* BeTe(001)/TaNi<sub>2</sub> interface: ML-r²SCAN with HSE06 band edges (remark: this method failed a lab check) n-type SBH 2.09 eV
* Ta2Ni on ZnO(000-1): ML-r²SCAN with HSE06 band edges (remark: this method failed a lab check) n-type SBH 0.09 eV
* β-Ga<sub>2</sub>O<sub>3</sub>(-201)/TaB interface: ML-r²SCAN with HSE06 band edges (remark: this method failed a lab check) n-type SBH -0.11 eV
* diamond(001)/ZrRh<sub>3</sub> interface: ML-r²SCAN with HSE06 band edges (remark: this method failed a lab check) n-type SBH 4.29 eV
* ErPt3 on Si(110), with segregated H: ML-r²SCAN with HSE06 band edges (remark: this method failed a lab check; 4f levels left out) n-type SBH 0.64 eV
* InGaP<sub>2</sub>(001)/Hf<sub>5</sub>Ge<sub>3</sub> interface: ML-r²SCAN with HSE06 band edges (remark: this method failed a lab check) n-type SBH 0.81 eV
* ZrGa2 on AlN(000-1): ML-r²SCAN with HSE06 band edges (remark: this method failed a lab check) n-type SBH 2.39 eV
* β-Ga<sub>2</sub>O<sub>3</sub>(010)/YZn interface: ML-r²SCAN with HSE06 band edges (remark: this method failed a lab check) n-type SBH 0.06 eV